Estimates from a network trained on simulations for known or invented materials (not first-principles results):

Mo$_4$Re$_6$Fe$_3$CrV$_2$(0001) slab (P$\bar{3}$1m) | ML-r2SCAN meta-GGA | E$_{surf}$ 3.0 J/m^2
V3Si on AlAs(001) | ML-r2SCAN meta-GGA | areal energy density of the interface 1.1 J/m^2
36.1La$_2$O$_3$–54.4SiO$_2$–9.5TiO$_2$ glass (mol%) | ML-r2SCAN meta-GGA (remark: a learned potential made the glass) | estimated bandgap with tail states 3.9 eV
germanium (I4$_1$/amd), dilute Sn impurity | ML-r2SCAN meta-GGA | E$_{sol}$ relative to the pure solute element 0.6 eV